Machine-learning estimates for materials that may not exist.

When Co incorporated on the Zr sublattice in CaZrS3 (calcium zirconium sulfide) (space group Pnma) is calculated with ML-DD-RSH-CAM (remark: further charges may be stable), the (0/-) level relative to the valence band maximum is 0.57 eV.

We ran ML-HSE06 on Li incorporated on the Mg sublattice in CdMgSe2 (space group Cm) (remark: further charges may be stable) and found that its (0/-) level relative to the valence band maximum is 0.36 eV.

We ran ML-r2SCAN+rVV10 with HSE06 band edges on Zr incorporated on the La sublattice in BiLaSe3 (space group P21/m) (remark: further charges may be stable) and found that its (0/-) level relative to the valence band maximum is 1.59 eV.

We ran ML-HSE06 on a Ni vacancy in NiPdPt4S12Sn2 (space group Cmmm) (remark: further charges may be stable) and found that its (0/-) level relative to the valence band maximum is 0.22 eV.

When Pt incorporated on the Se sublattice in Na4Se4Sn (space group P-421c) is calculated with ML-HSE06 (remark: further charges may be stable), the (0/-) level relative to the valence band maximum is 1.87 eV.

We ran ML-r2SCAN with HSE06 band edges on a Ba vacancy in BaCaSn (space group Pnma) (remark: further charges may be stable) and found that its (0/-) level relative to the valence band maximum is 0.00 eV.

We ran ML-r2SCAN with HSE06 band edges on a S interstitial in Ca2Na3S6Sb (space group C2/m) (remark: further charges may be stable) and found that its (0/-) level relative to the valence band maximum is 1.96 eV.

When V on Ra's site in RaF2 (space group Fm-3m) is calculated with ML-HSE06 (remark: further charges may be stable), the (0/-) level relative to the valence band maximum is 7.21 eV.

When Zr on Hf's site in BaHf2O5 (space group C2/m) is calculated with ML-HSE06 (remark: further charges may be stable), the (0/-) level relative to the valence band maximum is 4.94 eV.

When Mo incorporated on the Tc sublattice in KTcO4 (potassium tetraoxotechnetate(VII)) (space group I41/a) is calculated with ML-DD-RSH-CAM (remark: further charges may be stable), the (0/-) level relative to the valence band maximum is 4.14 eV.

When a Ga vacancy in Bi2Ga4Te9 (space group Pbam) is calculated with ML-HSE06 (remark: further charges may be stable), the (0/-) level relative to the valence band maximum is 0.30 eV.

We ran ML-DD-RSH-CAM on a F vacancy in F6PdZn (space group R-3) (remark: further charges may be stable) and found that its (0/-) level relative to the valence band maximum is 5.97 eV.